Learned estimates of DFT results for possibly hypothetical materials (not simulated directly).

With ML-HSE06, we obtain for an antimony substitutional on germanium in germanium dioxide (#152) (remark: further charges may be stable) a transition level above valence band (+1/0) of 4.0 eV.